A fitted model's guesses for materials that may not exist:

compound	functional	interfacial energy [J/m²]
ScNiSi on ZnS(001)	ML-r²SCAN	-0.2
VB/Ge(111)	ML-r²SCAN	2.1
NbSn2/InGaAs2(001)	ML-r²SCAN	0.8
TiSe/Ge(111)	ML-r²SCAN	0.8
Ni3Sn4/AlGaN2(10-10)	ML-r²SCAN	1.9
Ta2Co/CdTe(001)	ML-r²SCAN	1.0
Zr3In/AlP(110)	ML-r²SCAN	0.0
WIr3/Ge(001)	ML-r²SCAN	1.1
ZrGe2/AlGaN2(000-1)	ML-r²SCAN	1.0
TiN/GaN(0001)	ML-r²SCAN	1.1
BePd/CdTe(001)	ML-r²SCAN	0.8
MgB2/InAlAs2(001)	ML-r²SCAN	0.7
RhGe/Cd2SeTe(110)	ML-r²SCAN	1.0
Sc3Si5/InP(110)	ML-r²SCAN	0.1
RhTe on Ga2AsSb(110)	ML-r²SCAN	0.2
ScIr2/β-Ga2O3(-201)	ML-r²SCAN	-1.2